Output of a DFT surrogate

[ML-r2SCAN] Au8BBi2 (space group C2/m, #12): product of resistivity and electron mean free path along the most favourable axis = 15.4 ×10⁻¹⁶ Ω m²